- amorphous Si0.96Y0.04O1.183N0.531: ML-HSE06 hybrid DFT (remark: a learned potential made the glass) estimated electronic gap counting tail states 4.58 eV
- amorphous Si20S64Se16: ML-r2SCAN+D3 (remark: a learned potential made the glass) estimated E_g excluding tail states 2.46 eV
- amorphous Si0.96Ti0.04O1.66N0.226: ML-HSE06 hybrid DFT (remark: a learned potential made the glass) estimated electronic gap counting tail states 3.96 eV
- amorphous Ge53Si11S36: ML-HSE06 hybrid DFT (remark: a learned potential made the glass) estimated E_g excluding tail states 1.77 eV
- amorphous Al80Y20 oxynitride with 9% N: ML-HSE06 hybrid DFT (remark: a learned potential made the glass) estimated electronic gap counting tail states 4.51 eV
- melt-quenched amorphous LaSiTiOxNy (La:Si:Ti = 48:47:5, O:N = 72:28): ML-r2SCAN meta-GGA (remark: a learned potential made the glass) estimated electronic gap counting tail states 2.91 eV
- amorphous 30.7Y2O3·30.1TiO2·30.1SiO2·9.2SrO: ML-HSE06 hybrid DFT (remark: a learned potential made the glass) estimated electronic gap counting tail states 4.69 eV
- amorphous (SiO2)0.84(MgO)0.16: ML-r2SCAN meta-GGA (remark: a learned potential made the glass) estimated electronic gap counting tail states 4.64 eV
- amorphous 57.1SiO2·25Y2O3·17.9La2O3: ML-HSE06 hybrid DFT (remark: a learned potential made the glass) estimated electronic gap counting tail states 5.61 eV
- amorphous Te0.63La0.37O1.531N0.189: ML-HSE06 hybrid DFT (remark: a learned potential made the glass) estimated electronic gap counting tail states 3.52 eV
- amorphous Si0.47Sr0.4Al0.13O1.135N0.266: ML-HSE06 hybrid DFT (remark: a learned potential made the glass) estimated electronic gap counting tail states 4.21 eV
- amorphous 26.6Ta2O5·41.8SiO2·31.6SrO: ML-r2SCAN meta-GGA (remark: a learned potential made the glass) estimated electronic gap counting tail states 3.96 eV
- amorphous 50Al2O3·25.4Ta2O5·12.3SiO2·12.3SrO: ML-r2SCAN meta-GGA (remark: a learned potential made the glass) estimated electronic gap counting tail states 3.95 eV
- amorphous As61Ta29Mg10 oxynitride with 33% N: ML-r2SCAN meta-GGA (remark: a learned potential made the glass) estimated electronic gap counting tail states 2.39 eV
- amorphous Si0.56Y0.34Al0.1O1.063N0.478: ML-r2SCAN meta-GGA (remark: a learned potential made the glass) estimated electronic gap counting tail states 3.61 eV
- amorphous Ga9Si60Se31: ML-r2SCAN+D3 (remark: a learned potential made the glass) estimated E_g excluding tail states 1.68 eV
- amorphous Sb22Ge31Se36Te11: ML-r2SCAN+D3 (remark: a learned potential made the glass) estimated E_g excluding tail states 1.18 eV
- amorphous (GeO2)0.895(Al2O3)0.055(Y2O3)0.05: ML-r2SCAN meta-GGA (remark: a learned potential made the glass) estimated electronic gap counting tail states 3.68 eV
- amorphous 29.5Al2O3·48.5SiO2·22La2O3: ML-HSE06 hybrid DFT (remark: a learned potential made the glass) estimated electronic gap counting tail states 5.58 eV
- amorphous Sb98Ta2 oxide: ML-r2SCAN meta-GGA (remark: a learned potential made the glass) estimated electronic gap counting tail states 2.35 eV
- amorphous 49.4SiO2·17.6La2O3·32.9TiO2: ML-HSE06 hybrid DFT (remark: a learned potential made the glass) estimated electronic gap counting tail states 4.74 eV
- amorphous Si53Y29Sr18 oxide: ML-r2SCAN meta-GGA (remark: a learned potential made the glass) estimated electronic gap counting tail states 4.55 eV
- amorphous Al0.43Si0.38Ta0.19O1.344N0.357: ML-HSE06 hybrid DFT (remark: a learned potential made the glass) estimated electronic gap counting tail states 3.92 eV
- amorphous Si60Y18Mg16Ti6 oxide: ML-HSE06 hybrid DFT (remark: a learned potential made the glass) estimated electronic gap counting tail states 4.84 eV